Estimates for ideal, clean interfaces

{"compound": "cubic HfMo2(111)/cubic YZn(100)", "method": "surrogate r2SCAN+rVV10", "work of separation [J/m²]": 3.81}
{"compound": "tetragonal TiSb2(112)/cubic YbIn(111)", "method": "surrogate r2SCAN+rVV10", "work of separation [J/m²]": 1.8}
{"compound": "P4/mmm NbRu(110) on Pmn21 Cu2HgSiS4(110)", "method": "surrogate r2SCAN+rVV10", "remark": "this method failed a lab check: work of separation", "work of separation [J/m²]": 2.1}
{"compound": "tetragonal CuAlTe2(001)/tetragonal AgGaSe2(101)", "method": "surrogate r2SCAN+rVV10", "work of separation [J/m²]": 0.75}
{"compound": "orthorhombic BiCuS2(001)/cubic KH(100)", "method": "surrogate r2SCAN+rVV10", "work of separation [J/m²]": 0.64}
{"compound": "orthorhombic Ta3N5(001)/orthorhombic MgNb2O6(100)", "method": "surrogate r2SCAN+rVV10", "work of separation [J/m²]": 2}
{"compound": "tetragonal Zr2Ni(110)/cubic Cs(100)", "method": "surrogate r2SCAN+rVV10", "work of separation [J/m²]": 0.81}
{"compound": "orthorhombic W2C(111)/hexagonal VP(10-10)", "method": "surrogate r2SCAN+rVV10", "work of separation [J/m²]": 3.54}
{"compound": "monoclinic TaSe3(001)/cubic NdZn(110)", "method": "surrogate r2SCAN+rVV10", "work of separation [J/m²]": 1.91}
{"compound": "Pm-3m NbIr3(111) on Cmcm InBr(010)", "method": "surrogate r2SCAN+rVV10", "remark": "this method failed a lab check: work of separation", "work of separation [J/m²]": 1.38}
{"compound": "cubic BaSnO3(100)/rhombohedral NaHoS2(10-14)", "method": "surrogate r2SCAN+rVV10", "work of separation [J/m²]": 1.83}
{"compound": "P-3m1 Co2AlSi2(0001) on Fm-3m K2O(111)", "method": "surrogate r2SCAN+rVV10", "remark": "this method failed a lab check: work of separation", "work of separation [J/m²]": 0.65}